Estimated by a model fitted to DFT

rutile titanium dioxide, Y dopant on a Ti site complexed with a Be dopant on a Ti site | ML-HSE06 hybrid DFT (remark: shallow levels aren't counted) | trap level Et − Ev (-/3-): 0.98 eV
HfZrO4 in Pc, interstitial K next to interstitial Zr, an ordered alloy | ML-predicted HSE06 hybrid DFT (remark: shallow levels aren't counted) | trap level Et − Ev (3+/+): 4.2 eV
3C-SiC in F-43m, vacancy of Si next to interstitial Co | ML-predicted HSE06 hybrid DFT (remark: shallow levels aren't counted) | trap level Et − Ev (0/-): 2.1 eV
monoclinic hafnium oxide in P2₁/c, #14, Se dopant on an O site complexed with a Lu dopant on a Hf site | ML-HSE06 hybrid DFT (remark: shallow levels aren't counted) | trap level Et − Ev (+/-): 2.15 eV
monoclinic ZrO2 in P21/c, Cl on O's site next to Hf on Zr's site | estimated HSE06 hybrid DFT (remark: shallow levels aren't counted) | trap level Et − Ev (+/0): 4.77 eV
hexagonal lanthanum oxide in P3̄m1, #164, Cr interstitial complexed with the O vacancy | ML-estimated HSE06 hybrid DFT (remark: shallow levels aren't counted) | trap level Et − Ev (3+/2+): 3.23 eV
α-quartz SiO2 in P3221, Ag on Si's site next to interstitial F | estimated HSE06 hybrid DFT (remark: shallow levels aren't counted) | trap level Et − Ev (+/0): 0.72 eV
zinc-blende gallium arsenide, As vacancy complexed with a Hf dopant on a Ga site | ML-estimated HSE06 hybrid DFT (remark: shallow levels aren't counted) | trap level Et − Ev (2+/0): 0.43 eV
diamond cubic silicon, N interstitial complexed with an In substitutional | ML-HSE06 hybrid DFT (remark: shallow levels aren't counted) | trap level Et − Ev (0/-): 1.12 eV
β-gallium oxide, S dopant on an O site complexed with a P dopant on an O site | surrogate HSE06 hybrid DFT (remark: shallow levels aren't counted) | trap level Et − Ev (5+/3+): 1.21 eV
diamond-cubic Ge in Fd-3m, Te on Ge's site next to interstitial Co | ML-predicted HSE06 hybrid DFT (remark: shallow levels aren't counted) | trap level Et − Ev (3+/2+): 0.45 eV
theta-alumina, Cl interstitial complexed with a Na dopant on an Al site | ML-predicted HSE06 hybrid DFT (remark: shallow levels aren't counted) | trap level Et − Ev (3+/2+): 0.05 eV
wurtzite AlN in P63mc, Si on Al's site next to Zn on Al's site | ML-predicted HSE06 hybrid DFT (remark: shallow levels aren't counted) | trap level Et − Ev (+/0): 0.41 eV
beta-silicon nitride, Sn dopant on a Si site complexed with a C dopant on a Si site | surrogate HSE06 hybrid DFT (remark: shallow levels aren't counted) | trap level Et − Ev (2-/4-): 4.82 eV
HfSiO₄ (hafnium silicate) in I4₁/amd, #141, Fe dopant on a Si site complexed with a C dopant on a Hf site | estimated HSE06 hybrid DFT (remark: shallow levels aren't counted) | trap level Et − Ev (4-/6-): 6.81 eV
bixbyite In2O3 in Ia-3, As on O's site next to Hf on In's site | estimated HSE06 hybrid DFT (remark: shallow levels aren't counted) | trap level Et − Ev (6+/4+): 0.96 eV
cuprite cuprous oxide, Hf dopant on a Cu site complexed with a Hf dopant on a Cu site | ML-HSE06 hybrid DFT (remark: shallow levels aren't counted) | trap level Et − Ev (+/0): 1.24 eV
tetragonal SrTiO3 in I4/mcm, Ca on Sr's site next to Sc on Ti's site | ML-HSE06 hybrid DFT (remark: shallow levels aren't counted) | trap level Et − Ev (0/-): 0.45 eV
B4 zinc oxide, Sn dopant on a Zn site complexed with a La dopant on a Zn site | ML-estimated HSE06 hybrid DFT (remark: shallow levels aren't counted) | trap level Et − Ev (3+/2+): 1.98 eV
rhombohedral perovskite lanthanum aluminate, Li interstitial complexed with a Zn dopant on an Al site | ML-HSE06 hybrid DFT (remark: shallow levels aren't counted) | trap level Et − Ev (+/0): 0.51 eV
wurtzite gallium nitride, Ga-on-N antisite defect complexed with a Fe dopant on a Ga site | surrogate HSE06 hybrid DFT (remark: shallow levels aren't counted) | trap level Et − Ev (+/0): 2 eV
2H-tungsten disulfide in P6₃/mmc, #194, Ni interstitial complexed with a Na dopant on a W site | ML-estimated HSE06 hybrid DFT (remark: shallow levels aren't counted) | trap level Et − Ev (-/2-): 0.84 eV
cassiterite (tin dioxide), Li interstitial complexed with a Si dopant on a Sn site | ML-estimated HSE06 hybrid DFT (remark: shallow levels aren't counted) | trap level Et − Ev (2+/+): 0.16 eV
InGaZnO₄ (IGZO) in P2/m, #10, P dopant on an O site complexed with a F dopant on an O site, alloy in an ordered configuration | surrogate HSE06 hybrid DFT (remark: shallow levels aren't counted) | trap level Et − Ev (6+/4+): 0.72 eV